Crystal; Theory; Remark; Effective work function [eV]
Pt3Rh on a-Al2O3; ML-r²SCAN; "a learned potential made the glass; this method failed a lab check"; 5.27
SrCo on a-HfO2; ML-r²SCAN; "a learned potential made the glass; this method failed a lab check"; 3.26
AuCu on a-SiO2; ML-r²SCAN; "a learned potential made the glass; this method failed a lab check"; 4.49
crystalline Ta3Ni on a-HfSiO4, with 7 O/nm² at the interface; ML-r²SCAN; "a learned potential made the glass; this method failed a lab check"; 4.37
TiGa on amorphous ZrO2; ML-r²SCAN; "a learned potential made the glass; this method failed a lab check"; 3.93
SrNb on a-ZrO2; ML-r²SCAN; "a learned potential made the glass; this method failed a lab check"; 3.54
crystalline WZrN2 on a-HfO2, with 7 O/nm² at the interface; ML-r²SCAN; "a learned potential made the glass; this method failed a lab check"; 4.56
ZrSr on a-HfO2; ML-r²SCAN; "a learned potential made the glass; this method failed a lab check"; 3.24
InHf on amorphous Al2O3; ML-r²SCAN; "a learned potential made the glass; this method failed a lab check"; 3.93
crystalline Zr3HfN4 on amorphous HfSiO4 with 2 O/nm² between them; ML-r²SCAN; "a learned potential made the glass; this method failed a lab check"; 4.12
SrSi on a-HfO2; ML-r²SCAN; "a learned potential made the glass; this method failed a lab check"; 3.28
Ag3Ir on a-ZrO2; ML-r²SCAN; "a learned potential made the glass; this method failed a lab check"; 4.15